# Surrogate-model predictions for known or invented materials

crystal  symmetry  functional  plasma frequency [eV]
Zr₃TaC₄  No. 9  ML-r2SCAN  4.53
Hf₃Ta₂Ti₉Fe₄  No. 123  ML-r2SCAN  3.23
LaNiSbGa  I4/mcm  ML-r2SCAN  3.64
TiCo7Si17Ni15  R-3m  ML-r2SCAN  3.10